{"compound": "SrZr0.75Hf0.25O3/LaGa0.25Sc0.75O3 on Ba0.5Sr0.5HfO3(001)", "method": "an ML model of a dielectric-dependent hybrid + SOC", "remark": "this method failed a lab check", "conduction band offset (LaGa0.25Sc0.75O3 relative to SrZr0.75Hf0.25O3) [eV]": 0.7}